Calculated results with some random noise added

approximate r2SCAN run on In2O3 (space group Ia-3), Cl_i^-1, bixbyite finished: migration barrier (in all three dimensions) = 1.79 eV
approximate HSE06 run on anatase TiO2, complex of substitutional Mg on the Ti sublattice and an O vacancy finished: stabilization energy of the pair in Mg_Ti(-2) + v_O(+2) → Mg_Ti–v_O(0) = 0.12 eV
approximate HSE06 run on monoclinic Ga2O3, 1NN complex of F on the O sublattice with the Ga vacancy finished: ε(+1/0) above the valence band maximum = 0.53 eV
approximate r2SCAN run on HfSiO4 (space group I41/amd), B in interstitial configuration carrying total charge -1, zircon-type finished: diffusion barrier (along [0 1 0]) = 1.38 eV
approximate HSE06 run on B3 AlAs, V_As defect directly beside one Si atom in place of a host Al atom (remark: Si_Al–v_As can rearrange into a lower defect) finished: reaction energy gain for Si_Al(+1) + v_As(-1) + e⁻ → Si_Al–v_As(-1) = 1.02 eV
approximate HSE06 run on monoclinic HfO2, In substituting for Hf beside substitutional Ba on the Hf sublattice (remark: the host may rearrange around Ba_Hf–In_Hf(0); the host may rearrange around Ba_Hf–In_Hf(-1)) finished: transition level above valence band (0/-1) = 0.86 eV
approximate r2SCAN run on SnO, Na in interstitial configuration in charge state +1, tetragonal finished: diffusion barrier (within the (0 0 1) plane) = 0.9 eV
approximate HSE06 run on diamond-cubic Ge, complex of a germanium vacancy and a H_i interstitial finished: (-2/-3) level measured from the valence band maximum = 0.92 eV
approximate r2SCAN run on Si3N4 (space group P63/m), Fe migration by the interstitial mechanism, β-phase, charge 0, unpaired electrons: 2 finished: migration barrier (along [0 0 1]) = 0.25 eV
approximate HSE06 run on orthorhombic Si2N2O, Al_Si-N_O complex finished: depth of the -1/-2 level below the CBM = 3.09 eV
approximate r2SCAN run on Mo, interstitial O atoms, bcc finished: migration barrier (in all three dimensions) = 0.03 eV
approximate HSE06 run on monoclinic ZrO2, nearest-neighbor pair of La replacing a Zr atom and Hf replacing a Zr atom finished: E(0/-1) − E_VBM = 1.51 eV
approximate HSE06 run on diamond, B occupying one C site next to Sn occupying one C site finished: +1/0 ionization level above the VBM = 1.33 eV
approximate HSE06 run on quartz (SiO2) (space group P3221), carbon substituting for oxygen paired with a sulfur atom occupying an oxygen site finished: pair binding energy at total charge +1 = 2.89 eV
approximate HSE06 run on HfZrO4 (space group Pc), Y substituting for Hf and substitutional Ti on the Hf site on neighbouring sites, an ordered alloy finished: location of ε(-2/-3) above the valence band edge = 5.1 eV
approximate HSE06 run on wurtzite GaN (space group P63mc), 1NN complex of the Fe_Ga substitutional defect with O on the N sublattice finished: binding energy in the neutral charge state = 0.97 eV
approximate HSE06 run on bixbyite Y2O3, interstitial Ni in charge state 0 finished: migration energy (in all three dimensions) = 1.58 eV
approximate HSE06 run on 4H-SiC, magnesium atom occupying a silicon lattice site complexed with a vanadium atom occupying a silicon lattice site finished: association energy for Mg(Si)⁻¹ + vanadium(Si)⁰ → (Mg(Si)–vanadium(Si))⁻¹ (positive = bound) = 1.33 eV
approximate HSE06 run on 2H-WS2 (space group P63/mmc), C on S's site next to Nb on W's site finished: association energy for C_S(0) + Nb_W(-1) → C_S–Nb_W(-1) = -0.45 eV
approximate HSE06 run on sapphire (Al2O3), Mg on Al's site next to Ti on Al's site finished: complex binding energy with E_F at the conduction band's bottom = -0.39 eV
approximate HSE06 run on cubic Sc2O3 (space group Ia-3), Si atom occupying a Sc site finished: E(+1/-1) − E_VBM = 4.91 eV
approximate HSE06 run on InGaZnO4 (space group P2/m), complex of the H_i defect and Sn at a site normally held by In at nearest-neighbour separation, an ordered alloy finished: complex binding energy for total charge +2 = -0.96 eV
approximate HSE06 run on w-AlN, first-neighbour pair formed by substitutional Mg on the Al site and S on the N sublattice (remark: at or just beyond a band edge in HSE06) finished: 0/-1 thermodynamic level (from VBM) = 5.29 eV
approximate HSE06 run on wurtzite ZnO, Cl_O-N_O complex finished: binding energy (positive if they attract) (between neutral defects) = 1.14 eV